Estimated by a model fitted to DFT

- PbBr2(001) on an InSbS3(001) substrate: estimated r2SCAN+rVV10 work of separation 0.23 J/m²
- CoCr2O4(110) on a CsAu(110) substrate: estimated r2SCAN+rVV10 work of separation 1.11 J/m²
- Hf3Ge2(110) on a cubic CdS(110) substrate: estimated r2SCAN+rVV10 (remark: this method failed a lab check: work of separation) work of separation 2.2 J/m²
- I41/amd Mo2N(100) on Pbca ZnSb(010): estimated r2SCAN+rVV10 (remark: this method failed a lab check: work of separation) work of separation 1.83 J/m²
- Al(100) on a Pd3Sn(110) substrate: estimated r2SCAN+rVV10 work of separation 3.96 J/m²
- WN(10-12) on a BaO(100) substrate: estimated r2SCAN+rVV10 (remark: this method failed a lab check: work of separation) work of separation 1.69 J/m²
- InF3(0001) on a MgPdF6(0001) substrate: estimated r2SCAN+rVV10 work of separation 0.77 J/m²
- P-6m2 TaN(10-10) on Fd-3m Ge(100): estimated r2SCAN+rVV10 (remark: this method failed a lab check: work of separation) work of separation 1.6 J/m²
- YGa2(11-20) on a TaVO5(010) substrate: estimated r2SCAN+rVV10 (remark: this method failed a lab check: work of separation) work of separation 1.51 J/m²
- AlTi4N3(0001) on an In(110) substrate: estimated r2SCAN+rVV10 work of separation 3.02 J/m²
- Fd-3m PrPt2(110) on Ia-3 La2O3(110): estimated r2SCAN+rVV10 (remark: this method failed a lab check: work of separation) work of separation 1.71 J/m²
- Pm-3m TiIr3(110) on I4/mcm Ir3Si(101): estimated r2SCAN+rVV10 work of separation 4.93 J/m²
- Pm-3m NbIr3(110) on Cmcm La3TaO7(001): estimated r2SCAN+rVV10 (remark: this method failed a lab check: work of separation) work of separation 2.6 J/m²
- I4/m Zr5Te4(110) on Cmc21 BaZnF4(110): estimated r2SCAN+rVV10 (remark: this method failed a lab check: work of separation) work of separation 0.84 J/m²
- Yb(111) on an AgScSe2(10-10) substrate: estimated r2SCAN+rVV10 (remark: this method failed a lab check: work of separation) work of separation 2.01 J/m²
- ThNi2(10-10) on a Cr5B3(101) substrate: estimated r2SCAN+rVV10 work of separation 4.95 J/m²
- Ni(111) on Sr-ended SrHfO3(010) (orthorhombic perovskite structure): estimated r2SCAN+rVV10 (remark: this method failed a lab check: a work of adhesion's change between two substrates) work of separation 1.33 J/m²
- PdCoO2(01-12) on a Ta2C(01-11) substrate: estimated r2SCAN+rVV10 work of separation 3.17 J/m²
- Pnma Ru2Si(001) on P4/mmm MnIr(112): estimated r2SCAN+rVV10 work of separation 5.27 J/m²
- P-421c Pd4Se(100) on I4/mmm Pt2Si(112): estimated r2SCAN+rVV10 work of separation 3.43 J/m²
- LiH(100) on a Rb2S(111) substrate: estimated r2SCAN+rVV10 work of separation 0.22 J/m²
- I4/mmm ZrAl3(101) on Fm-3m Cu(110): estimated r2SCAN+rVV10 work of separation 3.46 J/m²
- Sr2TiO4(001) on a cubic GaN(100) substrate: estimated r2SCAN+rVV10 work of separation 1.63 J/m²
- PrCd(100) on a BaZrO3(110) substrate: estimated r2SCAN+rVV10 (remark: this method failed a lab check: work of separation) work of separation 1.4 J/m²